Machine-learning estimates, not calculations

estimated DFT-HSE06 gives an As substitutional on Ga next to a Li substitutional on Ga in monoclinic Ga2O3 (remark: shallow levels aren't counted) a (+/2+) double donor level below the conduction band of 3.45 eV.
surrogate DFT-HSE06 gives Ag on Sn's site next to In on Sn's site in rutile SnO2 (space group P42/mnm) (remark: shallow levels aren't counted) a (2−/−) double acceptor level below the conduction band of 1.41 eV.
estimated DFT-HSE06 gives a Ge monovacancy next to an interstitial Li atom in zinc-blende Si0.5Ge0.5 (compositionally ordered alloy) (remark: shallow levels aren't counted) a (−/0) acceptor level below the conduction band of 0.75 eV.
ML-estimated DFT-HSE06 gives interstitial F next to interstitial N in h-BN (space group P63/mmc) (remark: shallow levels aren't counted) a (2−/−) double acceptor level below the conduction band of 1.85 eV.
ML-estimated DFT-HSE06 gives a Lu substitutional on In next to a Re substitutional on In in bixbyite In2O3 (space group Ia-3) (remark: shallow levels aren't counted) a (3+/4+) transition level below the conduction band of 1.33 eV.
surrogate DFT-HSE06 predicts that a Hf substitutional on Ga next to a S substitutional on As in CuAu-type In0.5Ga0.5As (compositionally ordered alloy) (remark: shallow levels aren't counted) has a (0/2+) transition level below the conduction band of 0.14 eV.
surrogate DFT-HSE06 predicts that a Be substitutional on W next to an O substitutional on S in 2H-WS2 (space group P6_3/mmc) (remark: shallow levels aren't counted) has a (−/0) acceptor level below the conduction band of 1.22 eV.
ML-predicted DFT-HSE06 gives P on Se's site next to Sr on Zn's site in zinc-blende ZnSe (space group F-43m) (remark: shallow levels aren't counted) a (−/0) acceptor level below the conduction band of 1.94 eV.
ML-predicted DFT-HSE06 gives a Hf substitutional on Ga next to a N interstitial in wurtzite GaN (space group P6_3mc) (remark: shallow levels aren't counted) a (+/2+) double donor level below the conduction band of 2.27 eV.
ML-DFT-HSE06 predicts that an As substitutional on O next to an In substitutional on Mg in periclase (MgO) (remark: shallow levels aren't counted) has a (0/+) donor level below the conduction band of 4.16 eV.
ML-DFT-HSE06 gives an Y substitutional on Ca next to an interstitial vanadium atom in cubic CaF2 (remark: shallow levels aren't counted) a (2+/3+) triple donor level below the conduction band of 4.72 eV.
ML-DFT-HSE06 gives interstitial K next to interstitial Na in zinc-blende AlAs (space group F-43m) (remark: shallow levels aren't counted) a (0/2+) transition level below the conduction band of 0.11 eV.
ML-predicted DFT-HSE06 gives a N substitutional on O next to a Hf monovacancy in monoclinic HfO2 (remark: shallow levels aren't counted) a (3+/4+) transition level below the conduction band of 5.42 eV.
ML-estimated DFT-HSE06 predicts that Cu on Ce's site next to interstitial Li in ceria (CeO2) (space group Fm-3m) (remark: shallow levels aren't counted) has a (+/2+) double donor level below the conduction band of 3.1 eV.
surrogate DFT-HSE06 predicts that Be on Zr's site next to C on Hf's site in HfZrO4 (space group Pc) (an ordered alloy) (remark: shallow levels aren't counted) has a (2+/3+) triple donor level below the conduction band of 4.89 eV.